Estimates, from a fitted model

For each compound: ML-estimated elastic constant C11 [GPa]; ML-estimated formation enthalpy [eV/atom]; ML-estimated melting temperature [K]
aluminum vanadate (P3121, no. 152), 67 -2.8 1276
CuIr2, 430 0.06 1839
Cd0.65In0.35, 64 -0.02 474
Yb3Eu6NbGe6Se22, 80 -1.3 1281
P0.36Zr0.64, 250 -1.3 2386
Co0.12Cu0.88Pt3, 300 -0.08 1568
OH3, 11 -0.71 161
LiV2 (P6/mmm, no. 191), 140 0.13 1385
La0.2Zr0.8O1.909 (Fm-3m, no. 225), 320 -3.8 2487
Zn2Cd, 140 -0.01 630
Al0.8Fe0.632Co5.688W0.88, 300 -0.13 1562
Hf0.76Y0.24O1.909, 340 -3.9 2614
RbZnCl3, 28 -1.8 596
K2AgInF6, 80 -2.6 1022
Pr2Ge2O7 (Fd-3m, no. 227), 320 -2.9 1782
Cd2Ge, 90 0.01 711
K8CuSn3F22, 56 -2.9 932
BaNa0.02Li0.98F3, 130 -3.8 1217